Approximate values from a learned model for materials that may not exist (not calculations)

When Pnma TcP3(100) on Cmce Ba5Sb4(001) is calculated with ML-r2SCAN+rVV10 with HSE06 band edges, the valence-band edge of TcP₃ above that of Ba₅Sb₄ is -0.51 eV.
When rhombohedral IrF₃(10-14) deposited on cubic InP(100), coincidence cell 2 is calculated with ML-r2SCAN+rVV10 with HSE06 band edges, the valence-band edge of IrF₃ above that of InP is -0.17 eV.
When P63/mmc InSe(0001) on Immm LiC(011) is calculated with ML-r2SCAN+rVV10 with HSE06 band edges, the valence-band edge of InSe above that of LiC is 0.61 eV.
When chalcopyrite MgGeP₂(101) deposited on fergusonite GdNbO₄(22-1) is calculated with ML-r2SCAN+rVV10 with HSE06 band edges (remark: 4f levels left out), the valence-band edge of MgGeP₂ above that of GdNbO₄ is 3.22 eV.
We ran ML-r2SCAN+rVV10 with HSE06 band edges on Pnma GeS(001) on R-3c NaNO3(10-14) and found that its valence-band edge of GeS above that of NaNO₃ is 2.98 eV.
We ran ML-r2SCAN+rVV10 with HSE06 band edges on cubic Cs₂PtCl₆(110) deposited on orthorhombic SrZrO₃(010) and found that its valence-band edge of Cs₂PtCl₆ above that of SrZrO₃ is -1.14 eV.
We ran ML-r2SCAN+rVV10 with HSE06 band edges on rhombohedral BaNiF₆(11-20) deposited on rhombohedral SrNiF₆(11-20) and found that its valence-band edge of BaNiF₆ above that of SrNiF₆ is 0.00 eV.
When Fm-3m KH(110) on R-3m Ba3V2O8(01-12) is calculated with ML-r2SCAN+rVV10 with HSE06 band edges, the valence-band edge of KH above that of Ba₃V₂O₈ is 2.15 eV.
When F-43m ZnTe(111)B on I23 Bi12GeO20(100) is calculated with ML-r2SCAN+rVV10 with HSE06 band edges, the valence-band edge of ZnTe above that of Bi₁₂GeO₂₀ is 1.93 eV.
We ran ML-r2SCAN+rVV10 with HSE06 band edges on monoclinic ZnV₂O₆(001) deposited on trigonal ZrSe₂(0001) and found that its valence-band edge of ZnV₂O₆ above that of ZrSe₂ is -1.66 eV.
We ran ML-r2SCAN+rVV10 with HSE06 band edges on tetragonal ZrO₂(101) deposited on tetragonal Bi₂O₂Se(112), coincidence cell 3 and found that its valence-band edge of ZrO₂ above that of Bi₂O₂Se is -2.58 eV.
We ran ML-r2SCAN+rVV10 with HSE06 band edges on loellingite FeAs₂(010) deposited on monoclinic Nb₂O₅(100) and found that its valence-band edge of FeAs₂ above that of Nb₂O₅ is 2.68 eV.